Estimated by a model fitted to DFT

When diffusion of the Se_O-V_O complex in tetragonal strontium titanium trioxide (q=+2) is calculated with surrogate r2SCAN meta-GGA, the migration barrier is 1.18 eV.

When I on C's site next to Sn on C's site in 4H-SiC (P63mc) is calculated with ML-predicted HSE06 hybrid DFT, the pair binding energy (energy released on pairing) for I_C⁰ + Sn_C⁰ → (I_C-Sn_C)⁰ is -0.01 eV.